Estimates for ideal, clean interfaces

estimated r²SCAN+rVV10 gives MoGe2(001)/Dy2O2Te(101) (remark: this method failed a lab check: work of separation) a work of separation W_sep of 1.3 J/m^2.
estimated r²SCAN+rVV10 gives P63/mmc ScAl3C3(0001) on P-6m2 GaSe(0001) a work of separation W_sep of 0.9 J/m^2.
estimated r²SCAN+rVV10 predicts that ScSi(001)/Ac(111) has a work of separation W_sep of 1.8 J/m^2.
estimated r²SCAN+rVV10 gives Ba3Nb2O8(0001)/hexagonal Si3N4(10-10) a work of separation W_sep of 1.8 J/m^2.
estimated r²SCAN+rVV10 gives CaCN2(01-12)/BiOF(001) a work of separation W_sep of 0.8 J/m^2.
estimated r²SCAN+rVV10 predicts that La2O2S(0001)/Sr2Si(100) has a work of separation W_sep of 0.6 J/m^2.
estimated r²SCAN+rVV10 predicts that P-43m Cu3NbS4(100) on Cmc21 Bi2GeO5(100) has a work of separation W_sep of 0.6 J/m^2.
estimated r²SCAN+rVV10 gives Pm-3m FeCo(110) on P63/mmc PtSn(10-11) a work of separation W_sep of 3.2 J/m^2.